Values estimated by a neural network for materials that may not exist:

According to ML-r²SCAN+U, NiAl2GeO6 (P-3m1) has an estimated band gap E_g of 3.5 eV.
At the ML-r²SCAN+U and HSE06 level, Ba₇V₈CdO₇F₃₄ (#15) shows a static dielectric constant κ of 11.
At the ML-r²SCAN+rVV10 level, amorphous silicon boron zirconium oxynitride (Si₀.₈₄B₀.₀₈Zr₀.₀₈O₁.₄₂₅N₀.₃₅₆) (remark: a learned potential made the glass) shows a Young's modulus of 89 GPa.
According to ML-r2SCAN, the (0001) facet of Cs₂Rb₃KTa₂O₈ (#146) has a surface energy per unit area of 0.2 J/m².
At the ML-r2SCAN level, CaHgSn₂P₄ (#82) shows a static dielectric constant κ of 16.
According to ML-r2SCAN, MgGe₄Zn₂ (#139) has a shear modulus μ of 26 GPa.
According to ML-r²SCAN+rVV10, orthorhombic Ag₂SO₄ (111) with a cubic Rb₂Te (110) overlayer (remark: this method failed a lab check) has a work of separation of 0.9 J/m².
At the ML-r2SCAN level, a-La₀.₆₆Si₀.₂₅Ti₀.₀₉Ox (remark: a learned potential made the glass) shows a formation energy per atom of -3.5 eV atom⁻¹.